Values estimated by a neural network for materials that may not exist (not calculations).

With ML-DFT-r2SCAN, we obtain for crystalline Mn3LaN4 deposited on a-HfO2 (remark: a learned potential made the glass; this method failed a lab check) an effective metal work function of 3.85 eV.

Calculations on a Fe dopant on an In site (Fe(In)) in In4HgP4S (R3m, No. 160) with ML-DFT-HSE06 (remark: further charges may be stable) yield a (+/0) CTL above the VBM of 0.01 eV.

Calculations on MgBa3As2O9 (P-3m1, No. 164) with ML-DFT-r2SCAN yield a hole effective mass mh* of 2.21 mₑ.

With ML-DFT-r2SCAN, we obtain for OsW3C4 (P-6m2, No. 187) a plasma energy ħω_p of 4.00 eV.

With ML-DFT-HSE06, we obtain for ordered SiSe0.5S1.5 (Pm, No. 6) an estimated Eg of 3.03 eV.

Calculations on the (20-23) surface of HfAl2 (P6222) with ML-DFT-r2SCAN yield a work function φ of 4.16 eV.

With ML-DFT-r2SCAN, we obtain for Ru3Pd2Si (Fmm2, No. 42) a bulk modulus of 252 GPa.

With ML-DFT-r2SCAN, we obtain for the InP (001)–Ti3Pd5 interface a γ_int of -0.03 J m⁻².

With ML-DFT-HSE06, we obtain for the (101) face of RbAuO4H4 (I222, No. 23) (from the bulk band edges) an IP of 6.42 eV.

Calculations on the hexagonal BaAgP (10-10)/rhombohedral InSe (0001) heterojunction with ML-r2SCAN+rVV10 with HSE06 band edges yield a VBO (film relative to the substrate) of 1.48 eV.

With ML-r2SCAN+rVV10, we obtain for InGeTeSe glass (atomic ratio In:Ge:Te:Se = 7:18:49:26) (remark: a learned potential made the glass) an E_form of -0.09 eV/atom.

With ML-DFT-r2SCAN, we obtain for Mn3PdB4 (Pm) an estimated Eg of 0.00 eV.

Calculations on a Chevrel-phase Mo3Te4 (01-12) contact on tetragonal CuBSe2 (101) with ML-r2SCAN+rVV10 with HSE06 band edges (remark: this method failed a lab check) yield a ΦBn of 1.89 eV.

With ML-DFT-r2SCAN, we obtain for UGdGeNiH2 (Amm2) a room-temperature resistivity of 63 μΩ·cm.

With ML-r2SCAN+rVV10 with HSE06 band edges, we obtain for ML WSe2/Ti2CCl2 (remark: this method failed a lab check) a ΦBn of 1.25 eV.

With ML-DFT-PBEsol, we obtain for TcGaAl2Ta2 (C2/m, No. 12) a shear elastic modulus of 102 GPa.